Output of a DFT surrogate for possibly hypothetical materials (not simulated directly).

SrSi₅O₁₁ in P2₁/c, no. 14 was studied in ML-r2SCANh, where its static relative permittivity equals 6.10.

Within ML-r2SCAN, Cu2AlSe2S in Cc is found to have a bulk elastic modulus of 76 GPa.

Within ML-HSE06, CsRb₂HgH₅ in I4/mcm, no. 140 is found to have a predicted E_g of 3.61 eV.

Within ML-r2SCAN+rVV10, ordered Ba₀.₅Ca₁.₅ZnSbAs₃(302) surface in Pnma, no. 62 is found to have a surface energy γ of 0.75 J/m^2.